Surrogate-model predictions

Task: estimate the ML-DFT (r2SCAN) result for Cr migration by the interstitial mechanism in Si in Fd-3m (diamond-cubic, charge +2).
Answer: migration barrier 0.85 eV

Task: estimate the ML-estimated DFT (r2SCAN) result for migration of the Fe interstitial in trigonal germanium dioxide in P3121, no. 152 (α-quartz, neutral).
Answer: migration barrier 0.38 eV

Q: What does estimated DFT (r2SCAN) give for vanadium migration by the vacancy mechanism in SiC in P63mc (4H, on Si's site, paired with a vacancy of Si, charge -2)?
A: The migration barrier is 3.59 eV.

Q: What does ML-estimated DFT (r2SCAN) give for migration of the Br interstitial in cubic zinc telluride in F-43m, no. 216 (zinc-blende, +3 charge state)?
A: The migration barrier is 1.03 eV.

Task: estimate the ML-predicted DFT (r2SCAN) result for the Ag–vacancy pair moving on the Ge sublattice in cubic germanium in Fd-3m, no. 227 (diamond-cubic, +1 charge state).
Answer: migration barrier 0.91 eV

Q: What does ML-predicted DFT (r2SCAN) give for B migration by the interstitial mechanism in GaSb in F-43m (zinc-blende, charge -1)?
A: The migration barrier is 0.7 eV.

Task: estimate the ML-estimated DFT (r2SCAN) result for migration of the vanadium interstitial in monoclinic zirconia in P21/c, no. 14 (monoclinic, +5 charge state).
Answer: migration barrier 2 eV

Q: What does estimated hybrid DFT (HSE06) give for the Cl–vacancy pair moving on the As sublattice in cubic gallium arsenide in F-43m, no. 216 (zinc-blende, +3 charge state)?
A: The migration barrier is 2.39 eV.

Task: estimate the ML-hybrid DFT (HSE06) result for the Ba–vacancy pair moving on the Hf sublattice in orthorhombic hafnium oxide in Pca21, no. 29 (polar orthorhombic, -6 charge state).
Answer: migration barrier 2.95 eV

Q: What does ML-DFT (r2SCAN) give for migration of the Ge interstitial in cubic cadmium telluride in F-43m, no. 216 (zinc-blende, +4 charge state)?
A: The migration barrier is 1.24 eV.